ML-r2SCAN meta-GGA predicts that rhombohedral SrCaGa2Ag4 in R-3m, no. 166 has a root-mean-square Fermi velocity of 8 ×10⁵ m/s. ML-r2SCAN meta-GGA predicts that hexagonal Cd4Sb3Te in P-6m2, no. 187 has a root-mean-square Fermi velocity of 7.1 ×10⁵ m/s. ML-r2SCAN meta-GGA gives orthorhombic CaLaAlCu8Sn in Amm2, no. 38 a root-mean-square Fermi velocity of 4.4 ×10⁵ m/s. ML-r2SCAN meta-GGA gives tetragonal Au3Ti in I4/mmm, no. 139 a root-mean-square Fermi velocity of 4.2 ×10⁵ m/s. ML-r2SCAN meta-GGA predicts that tetragonal MgZn5Ga3Cu in I4_122, no. 98 has a root-mean-square Fermi velocity of 10 ×10⁵ m/s. ML-r2SCAN meta-GGA gives orthorhombic CaYSc4 in Imm2, no. 44 a root-mean-square Fermi velocity of 2.1 ×10⁵ m/s. ML-r2SCAN meta-GGA predicts that triclinic Ba2MgAl3Ge4 in P-1, no. 2 has a root-mean-square Fermi velocity of 7.0 ×10⁵ m/s. ML-r2SCAN meta-GGA predicts that orthorhombic LaCu2PN in Cmm2, no. 35 has a root-mean-square Fermi velocity of 4.7 ×10⁵ m/s. ML-r2SCAN meta-GGA gives rhombohedral Sc2PO in R-3m, no. 166 a root-mean-square Fermi velocity of 5.6 ×10⁵ m/s. ML-r2SCAN meta-GGA gives ScZr2InPd3P4 in C2 a root-mean-square Fermi velocity of 2.9 ×10⁵ m/s. ML-r2SCAN meta-GGA predicts that YbPdU2 in Cmcm has a root-mean-square Fermi velocity of 1.7 ×10⁵ m/s. ML-r2SCAN meta-GGA gives tetragonal CaMg2Au4 in I4/mmm, no. 139 a root-mean-square Fermi velocity of 9 ×10⁵ m/s. ML-r2SCAN meta-GGA gives Mn2Pd3S6 in R-3m a root-mean-square Fermi velocity of 3.2 ×10⁵ m/s. ML-r2SCAN meta-GGA predicts that tetragonal Te2HfPd4Ga3 in P4/mmm, no. 123 has a root-mean-square Fermi velocity of 5.6 ×10⁵ m/s. ML-r2SCAN meta-GGA predicts that orthorhombic Y5Pd6Al in Immm, no. 71 has a root-mean-square Fermi velocity of 5.0 ×10⁵ m/s. ML-r2SCAN+U gives trigonal VCu4Ru7O24 in P3m1, no. 156 a root-mean-square Fermi velocity of 1.9 ×10⁵ m/s.